These calculated values have been blurred a little, so none is exact

Formula & Symmetry & Case & Functional & Remark & Result \\
\hline
m-HfO2 & - & N interstitial paired with N at an interstitial site at nearest-neighbour distance & approximate HSE06 & the host may rearrange around N_i–N_i(-4); N_i–N_i(-4) may not be converged & E(-2/-4) − E_VBM 3.19 eV \\
HfZrO4 & Pc & nearest-neighbour pair of one N atom in place of a host O atom and a single O vacancy, an ordered alloy & approximate HSE06 & a level of N_O–v_O may be missing & +3/+1 level, VBM-referenced 1.57 eV \\
α-Al2O3 & - & Hf replacing an Al atom paired with a H atom at an interstitial site & approximate HSE06 & - & transition level above valence band (0/-1) 7.71 eV \\
α-GaN & - & nearest-neighbour pair of a single As atom replacing N and As at a site normally held by N & approximate HSE06 & - & energy of the +2/+1 transition above the valence band top 1 eV \\